ML estimates for materials that may not exist (not calculations).

compound & symmetry & system & theory & remark & result \\
\hline
Ga(010) on CaCO3(10−14) (calcite structure) & - & - & ML-r2SCAN+rVV10 with HSE06 band edges & - & electron barrier 3.57 eV \\
Ir$_{3}$In$_{4}$Ta$_{3}$Ca$_{12}$(211) surface & Pbam & - & ML-r2SCAN & - & work function 2.88 eV \\
Mo & Im$\bar{3}$m & dilute Ca impurity & ML-r2SCAN & - & heat of solution from its element 2.86 eV \\
ScRu on amorphous HfO2 & - & - & ML-r2SCAN & a learned potential made the glass; this method failed a lab check & effective work function 3.57 eV \\
Y3Si5 on AlN(0001) & - & - & ML-r2SCAN with HSE06 band edges & this method failed a lab check & electron barrier 2.38 eV \\
YBa$_{3}$Si$_{6}$N$_{8}$ClO$_{4}$ & P3$_{1}$21 & - & ML-r2SCAN+rVV10 & - & bulk modulus 132 GPa \\
Cs2Mo3O9(SO3) & P63 & - & ML-r2SCAN & - & estimated band gap 2.53 eV \\
Y$_{3}$La$_{5}$O$_{12}$ & I2$_{1}$2$_{1}$2$_{1}$ & evaluated at temperature T = 300 K & ML-r2SCAN & - & isotopically pure lattice thermal conductivity 6.0 W/(m K) \\
BaLa4NiS4 & I41/amd & - & ML-r2SCAN & - & formation energy -1.96 eV/atom \\
R$\bar{3}$m YOF(0001) covered by Cmcm LaRh(010) & - & - & ML-r2SCAN+rVV10 & this method failed a lab check & work of separation 0.46 J/m² \\
ZnSiN$_{2}$ & Pna2$_{1}$ & Fe$_{\mathrm{Zn}}$ defect & ML-r2SCAN with HSE06 band edges & further charges may be stable & transition level above valence band (+1/0) 2.09 eV \\
BaAl$_{2}$P$_{4}$O$_{14}$ & P$\bar{1}$ & N$_{\mathrm{O}}$ defect & ML-r2SCAN with HSE06 band edges & further charges may be stable & transition level above valence band (+1/0) 0.91 eV \\
BiBr$_{2}$(102) surface & Pbca & - & ML-r2SCAN & - & ionization potential 6.25 eV \\
CoNi2Sc & R3m & - & ML-r2SCAN & - & estimated band gap 0.00 eV \\
Ru$_{2}$ZnAl$_{12}$La & P$\bar{6}$2m & - & ML-r2SCAN & - & bulk modulus 105 GPa \\
NiCd$_{6}$O$_{4}$ & I222 & - & ML-r2SCAN+U+rVV10 & - & estimated band gap 0.00 eV \\
weberite Ca$_{2}$Sb$_{2}$O$_{7}$ & - & - & ML-r2SCAN & - & electron effective mass 0.37 m_e \\
BS$_{2}$ & P2$_{1}$/c & N$_{\mathrm{S}}$ defect & ML-r2SCAN+rVV10 with HSE06 band edges & further charges may be stable & transition level above valence band (0/-1) 1.17 eV \\
Al$_{3}$Rh$_{2}$Y$_{2}$ & C2/m & - & ML-r2SCAN & - & shear modulus 51 GPa \\
zinc-blende BiIn(100) surface & - & - & ML-r2SCAN & - & work function 4.21 eV \\
Zr3C2 & Immm & - & ML-r2SCAN+rVV10 & - & shear modulus 114 GPa \\
NiAcC$_{2}$ & P4/nmm & - & ML-revTPSS & - & formation energy -0.13 eV/atom \\
MgCa$_{2}$Li$_{4}$Si$_{2}$N$_{6}$ & C2/m & S$_{\mathrm{N}}$ defect, optimal growth conditions for forming the defect & ML-r2SCAN with HSE06 band edges & further charges may be stable & formation energy with Fermi level in mid gap 2.49 eV \\
CdGaON & Pca21 & Si on Ga's site & ML-HSE06 & further charges may be stable & transition level above valence band (+1/0) 1.64 eV \\